# Estimates from a network trained on simulations for materials that may not exist

crystal & space group & method & resistivity times mean free path along best axis [×10⁻¹⁶ Ω m²] \\
\hline
Ba3Sr2AlNiAg3 & Cm & ML-r2SCAN+rVV10 & 27.4 \\
Ca2 Cu3 In5 Pd2 & P2/m, monoclinic & ML-DFT (r2SCAN) & 11.1 \\
Al1 Mg3 Pt2 Y3 & P$\bar{6}$2m, hexagonal & ML-DFT (r2SCAN) & 8.8 \\
Al2 Au1 Co6 Sc9 & P6$_3$/mmc, hexagonal & ML-DFT (r2SCAN) & 28.3 \\
Er3 Ni4 Si4 & Immm, orthorhombic & ML-DFT (r2SCAN) & 12.4 \\
Bi1 Cr1 Ni1 O6 & P4$_2$nm, tetragonal & ML-r2SCAN+U & 300 \\
Ir1 Rh2 V1 & P4/mmm, tetragonal & ML-DFT (r2SCAN) & 9.0 \\
Cu1 In5 Mg3 Zr1 & P6$_3$mc, hexagonal & ML-DFT (r2SCAN) & 17.7 \\